1. Im-3m Nb(100) on a Pnma LaFeO₃(110) substrate, coincidence cell 3: ML-r2SCAN+rVV10 with HSE06 band edges (remark: this method failed a lab check) hole barrier 2.58 eV
2. Sr₂Bi₂Sb (No. 127): ML-r2SCAN+rVV10 resistivity times mean free path 22.2 ×10⁻¹⁶ Ω m²
3. Na₃U₃Zn₃Se₁₃ (No. 11): ML-r2SCAN and r2SCAN+rVV10 ionic permittivity 7.5
4. BaY₃Ga₈Ir₁₀ (No. 164): ML-r2SCAN reflectance (650 nm) 55.3 %
5. ZnPO (No. 29): ML-r2SCAN+rVV10 shifted to the HSE06 gap birefringence at 589 nm 0.32
6. K5BaH7 (Cmcm): ML-r2SCAN shifted to the HSE06 gap onset of direct absorption at 1 per μm 4.00 eV
7. Ir₅B₄ (No. 194): ML-r2SCAN reflectance (550 nm) 48.9 %
8. Ba₂SiS (No. 156): ML-r2SCAN+rVV10 hydrostatic bulk modulus 32 GPa
9. Hf₂SnN₄ (No. 74): ML-r2SCAN shifted to the HSE06 gap Abbe number 14.5
10. Sb₃O₇F (No. 65): ML-r2SCAN estimated least direct gap slope with log volume -9.59 eV
11. Ti-terminated 312 MAX-structured Ti₃AlC₂(0001)–Pb(001) interface: ML-r2SCAN+rVV10 (remark: this method failed a lab check) work of adhesion (at most twice the metal's surface energy) 0.94 J/m²
12. Sr₂Ni₆Mn₇RuO₂₄ (No. 1): ML-r2SCAN+U shifted to the HSE06 gap estimated onset above band gap 0.196 eV